crystal & symmetry & case & method & remark & result \\
\hline
monolayer PbI2 on Cu(110) & - & - & ML-r2SCAN+rVV10 & - & unrelaxed work of separation W_sep 0.5 J/m^2 \\
HfO2 with a Tc3La metal gate & - & - & ML-r2SCAN & a learned potential made the glass & unrelaxed work of separation 2.8 J/m^2 \\
K0.5Ag0.5NbO3–NaSbO3 heterointerface (substrate: CaZr0.5Ge0.5O3(001)) & - & - & an ML model of a dielectric-dependent hybrid + spin-orbit coupling & this method failed a lab check & VBO (K0.5Ag0.5NbO3 relative to NaSbO3) 1.4 eV \\
Na6OCl4(10-10) surface & R-3c, #167 & - & ML-r2SCAN+rVV10 & - & surface energy σ 0.4 J/m^2 \\
V2Sn2Bi3Au2 & P4/nmm, #129 & - & ML-r2SCAN+rVV10 & - & estimated bandgap energy 0.0 eV \\
GdI2Br & P6322, #182 & - & ML-HSE06 & - & estimated bandgap energy 3.6 eV \\
Sr2Nb2VAsO11 & P-1, #2 & - & ML-HSE06 & - & estimated bandgap energy 3.8 eV \\
Fm-3m CaO(100) on P-3m1 SrZn2P2(0001) & - & - & ML-r2SCAN+rVV10 with HSE06 band edges & - & VBO (CaO relative to SrZn2P2) -2.4 eV \\
BiSn4PTe4 & I4/m, #87 & v_P^{0} defect, phosphorus-rich environment & ML-r2SCAN+rVV10 & - & formation energy 0.8 eV \\
SrCaSmBiO6 & Pc & Sm on Ca's site & ML-r2SCAN with HSE06 band edges & further charges may be stable; 4f levels left out & E(0/+1) - E_VBM 3.4 eV \\
Sc5OsZn4(110) surface & P4/mmm, #123 & - & ML-r2SCAN & - & work function φ 3.9 eV \\
Sr21TeO51 & C2, #5 & - & ML-r2SCAN & - & ion-clamped dielectric constant (r²SCAN) 3.0 \\
Sc5Pd6Cu & Immm, #71 & - & ML-r2SCAN & - & elastic shear modulus 32 GPa \\
a-AsSeS (atomic ratio As:Se:S = 30:54:16) & - & - & ML-r2SCAN & a learned potential made the glass & static dielectric constant 10 \\
CoAl31O48 & R3 & (3-1-21) surface & ML-r2SCAN & - & valence band maximum below the vacuum level 6.3 eV \\
BaPdF6(01-12) surface & R-3, #148 & - & ML-r2SCAN+rVV10 & - & valence band maximum below the vacuum level 8.8 eV \\
RbNbS5 & P21/c & - & ML-r2SCANh & without LO-TO splitting & ω_max(Γ) 533 cm⁻¹ \\
SrYAgSe3 & Cmcm, #63 & v_Y defect & ML-HSE06 & further charges may be stable & E(0/+1) - E_VBM 0.4 eV \\
Sc5Ru2Sn4 & Pbam, #55 & v_Sn^{0} defect, tin-rich environment & ML-r2SCAN & - & formation energy 2.2 eV \\
Cs2RbH3 & Fm-3m, #225 & - & ML-r2SCAN & - & estimated bandgap energy 2.8 eV \\
Bi4W2TeO15 & Cm, #8 & - & ML-HSE06 & - & electronic contribution to the dielectric constant 5.0 \\
YAl17P8I13Br17 & P21, #4 & - & ML-r2SCAN & - & enthalpy of formation -1.0 eV/atom \\
Au (111) coating on TiSi-terminated Ti5Si3 (10−11) & - & - & ML-r2SCAN+rVV10 & this method failed a lab check & W_sep 3.1 J/m^2 \\
BiCu16Al15Se16S16 & C2, #5 & v_Cu^{0} defect, copper-rich environment & ML-r2SCAN+rVV10 & - & formation energy 0.0 eV \\